compound	space group	method	mean electron effective mass [m_e]
magnesium tungsten oxide	No. 52	ML-r²SCAN, without spin-orbit coupling, over all directions	2.56
TiPOSe₂	No. 12	ML-DFT-HSE06	0.93
AuPu(ClO₄)₂	No. 12	ML-r²SCAN+U	10.9
TaMn2O6	P21	ML-r²SCAN+U+rVV10	2.26
ordered BaGe₀.₅Si₁.₅O₅	No. 4	ML-r²SCAN+rVV10	0.51
C₁₀H₉Cl₂N₃O₅	No. 2	ML-r²SCAN+rVV10	8.3
CsCuUTe₃	No. 63	ML-r²SCAN+rVV10	2.75
Ag₂Hg(NO₃)₄	No. 2	ML-DFT-r2SCAN	1.26